Machine-learning estimates for real and hypothetical materials (not calculations):

When (NO)(SO3Cl) (space group P21/c) is calculated with ML-r2SCAN+rVV10 shifted to the HSE06 gap, the predicted offset of the absorption onset above the band gap is 0.030 eV.